Rough figures, taken from calculations and perturbed at random

According to approximate HSE06, a nearest-neighbor pair of Sc in place of one Ga atom and Li in place of one Ga atom in alpha-GaN has a pair binding energy (Li_Ga(+1) + Sc_Ga(0) → Li_Ga–Sc_Ga(+1)) of 0.43 eV.
At the approximate HSE06 level, Al at a site normally held by Si directly beside substitutional Mg on the Si site in β-Si3N4 (remark: the host may rearrange around Al_Si–Mg_Si(+1)) shows a pair binding energy for a Fermi level at the valence band's top of 0.69 eV.
According to approximate HSE06, a Sn_In substitution next to a Zn atom occupying a Ga site in In0.5Ga0.5As, with In and Ga in alternate (001) planes (the real alloy is mostly random) has a binding energy (Fermi level at mid-gap) of -0.01 eV.
According to approximate HSE06, substitutional N on the O sublattice beside Ga substituting for Sn in rutile SnO2 (P42/mnm) (remark: Ga_Sn–N_O(+4) may not be converged; N_O(+4) may not be converged; the host may rearrange around N_O(+4)) has an energy lowering upon pairing, Ga_Sn(0) + N_O(+4) → Ga_Sn–N_O(+4) of 5.02 eV.